Estimated by a model fitted to DFT

Within ML-HSE06, one Si atom in place of a host Al atom immediately neighbouring substitutional K on the Al site in θ-Al2O3 is found to have a complex binding energy with E_F at mid-gap of 1.31 eV.
Within ML-HSE06, the Si_Hf-W_Hf pair in polar orthorhombic HfO2 is found to have a neutral-state association energy of 0.14 eV.
A nearest-neighbor pair of scandium at a carbon site and gallium substituting for silicon in 4H-SiC was studied in ML-estimated HSE06, where its binding energy (positive if they attract) (between neutral defects) equals 2.04 eV.
The Cu_i-Cu_i pair in diamond cubic Si (space group Fd-3m) was studied in estimated HSE06, where its pair binding energy at total charge +1 equals 0.27 eV.
Within ML-predicted HSE06, the nearest-neighbour configuration of a single Cl atom replacing O and the Be_Zr substitutional defect in monoclinic ZrO2 is found to have an energy lowering upon pairing, Be_Zr(+1) + Cl_O(+2) → Be_Zr–Cl_O(+3) of 2.34 eV.
Within surrogate HSE06, the Ga_i-O_i complex in monoclinic Ga2O3 is found to have a binding energy when E_F lies at mid-gap of 1.2 eV.
The Ga_Mo-Zr_Mo pair in 2H-MoS2 was studied in ML-predicted HSE06, where its binding energy with the Fermi level at the conduction band's bottom equals -1.77 eV.
A single La atom replacing Hf paired with the In_Hf substitutional defect at nearest-neighbour distance in HfZrO4 (space group Pc) (an ordered alloy) was studied in ML-predicted HSE06, where its Fermi-level-dependent binding energy at the host's own trapped hole's level equals 0.77 eV.
A nearest-neighbor pair of interstitial potassium and titanium at an indium site in cubic In2O3 was studied in ML-HSE06, where its binding energy for E_F pinned at the host's own trapped hole's level equals -0.19 eV.
The nearest-neighbour configuration of an empty Zn lattice site and substitutional C on the O site in wurtzite ZnO was studied in ML-predicted HSE06, where its binding energy (positive if they attract) (Fermi level at mid-gap) equals 3.49 eV.
The Y_In-Li_i pair in crystalline InGaZnO4, with Ga and Zn ordered in rows was studied in ML-estimated HSE06, where its binding energy with the Fermi level at the conduction band's bottom equals 0.05 eV.
Within ML-estimated HSE06, an extra, interstitial gallium atom beside interstitial chromium in α-GaN is found to have a binding energy for Cr_i(+1) + Ga_i(+1) → Cr_i–Ga_i(+2) of 0.66 eV.